Task: estimate the ML-r2SCAN result for Ta₃Mn₂Mo₃ (space group Pmmm).
Answer: T_vis of a 10 nm film 15.2 %

Task: estimate the ML-r2SCAN result for Co₃Al₂S₂ (space group R3̄m).
Answer: T_vis of a 10 nm film 31.6 %

Q: What does ML-r2SCAN give for Nd₂CdPdPt (space group Immm)?
A: The T_vis of a 10 nm film is 33.1 %.

Q: What does ML-r2SCAN give for CaCu2In2 (space group P4/nmm)?
A: The T_vis of a 10 nm film is 39.8 %.

Q: What does ML-r2SCAN give for YSc₁₁Ni₄Ru₃Rh (space group Pmmm)?
A: The T_vis of a 10 nm film is 30.8 %.

Q: What does ML-r2SCAN give for CaAu₄Cd₂ (space group I4/mmm)?
A: The T_vis of a 10 nm film is 22.5 %.

Q: What does ML-r2SCAN give for Sr₂Ca₂Cu₁₂Sn₃Ge₃ (space group Fddd)?
A: The T_vis of a 10 nm film is 28.9 %.

Task: estimate the ML-r2SCAN result for Lu₂CTe (space group R3̄m).
Answer: T_vis of a 10 nm film 40.4 %

Q: What does ML-r2SCAN give for NbMoFe₂B₄ (space group P2₁/m)?
A: The T_vis of a 10 nm film is 21.2 %.

Task: estimate the ML-r2SCAN result for Y6Fe3Sn2C5 (space group Immm).
Answer: T_vis of a 10 nm film 31.2 %

Q: What does ML-r2SCAN give for Nb2Ru3Sn (space group I-42m)?
A: The T_vis of a 10 nm film is 11.4 %.

Task: estimate the ML-r2SCAN result for Ti₆Ga₂CN (space group Fm3̄m).
Answer: T_vis of a 10 nm film 18.4 %